All values below are estimates from a machine-learned model of what the named method would give, not calculations or measurements. Some random noise has been added.

Question: For Fe on Ge's site next to Zn on Ge's site in diamond-cubic Ge (Fd-3m), what is the binding energy (positive if they attract) (between neutral defects) in ML-HSE06? Answer: 0.14 eV.
The ML-r²SCAN+rVV10 result for the relaxed separation work of an interface holding B at a dose of 9.6e14 cm^-2 between Pd(111) and HfO2(210) (polar orthorhombic hafnia structure) (remark: this method failed a lab check: a work of adhesion's change between two substrates) is about 1.84 J m-2.
The ML-r²SCAN+rVV10 work of separation (relaxed, with the impurity staying on whichever surface gives the lower energy) for a film of Zn(0001) on SrMoO4(001) (scheelite structure) with 9.2e14 B atoms per square centimetre at the interface (remark: this method failed a lab check: a work of adhesion's change between two substrates) is about 0.4 J m-2.
For a system consisting of Mg_La-Fe_i in hexagonal La2O3 (P-3m1, No. 164), the ML-HSE06 binding energy (positive if they attract) (between neutral defects) is 5.0 eV.
For the segregation energy of CuAl (relaxed from COD 9017528) on Si(111) with Fe at an interstitial site at the interface (remark: an idealized interface), ML-r2SCAN yields about -2.4 eV.
In ML-HSE06, the binding energy of the complex (neutral pair from neutral constituents, energy cost of separating the pair) associated with Be incorporated on the Ti sublattice paired with a Mn interstitial in anatase titanium dioxide (I4$_{1}$/amd) is 4.15 eV.
The ML-HSE06 number for the binding energy (positive if they attract) (between neutral defects) of the C_i-W_i complex in zincblende CdTe (F-43m, cubic) is about 4.5 eV.
With the ML-r²SCAN+rVV10 functional, the relaxed separation work for Al3Sc(111) deposited over 6.7 atoms of N per square nanometre on CaF2(111) (fluorite structure) (remark: this method failed a lab check: a work of adhesion's change between two substrates) works out to about 0.91 J m-2.
Applied to F on O's site next to Nb on Y's site in cubic Y2O3 (Ia-3), ML-HSE06 gives the pair binding energy (neutral defects, energy released on pairing) as -0.1 eV.
In this work, the pairing energy for neutral pair from neutral constituents (positive if bound) for the sulfur-antimony pair (S$_{\mathrm{O}}$–Sb$_{\mathrm{Ti}}$) in rutile titania at the ML-HSE06 level is about -0.3 eV.
Next is Si-I containing the S interstitial attached to a cluster of three P substituted next to a vacancy, where ML-HSE06 puts the interstitial trapping energy (energy before capture minus energy after, neutral charge states throughout) at about 2.63 eV.
Going by ML-r2SCAN, the dopant segregation energy (best interface site relative to the semiconductor interior, negative if the interface is preferred) for interstitial S at the Ca5Si3/Ge(100) interface (remark: an idealized interface) should be -4.7 eV.
In the ML-HSE06 description of the Fe–Ta complex (Fe_i–Ta_i) in α-Ge, the complex binding energy (neutral defects, positive if bound) is 1.75 eV.
Note that the ML-HSE06 binding energy of the added interstitial for an extra Zr atom between lattice sites trapped by a cluster of one As substituted next to a vacancy in Ge (remark: all defects neutral) is 3.14 eV.
Within the ML-r2SCAN approximation, the best-site segregation energy for the W_i defect sitting between the Fe3Si film and the SiGe(110) surface (remark: an idealized interface) takes the value -3.56 eV.
Using ML-HSE06, we find that the E_b (neutral defects, energy cost of separating the pair) for the Cr–Sb complex (Crᵢ–Sb_C) in 3C-silicon carbide is 0.0 eV.
For interstitial Cr added to a vacancy whose nearest neighbours include three Zn in Si, the trapping energy (energy released when the neutral cluster binds one more neutral interstitial) at the ML-HSE06 level of theory is about 1.86 eV.
The ML-r²SCAN+rVV10 data give the work of separation for the interface between W(110) and B-terminated ScB2(11-21) (aluminium diboride structure) containing 6.0 atoms of S per square nanometre (remark: this method has passed no lab check, and failed one on pairs that react) as about 2.1 J m-2.
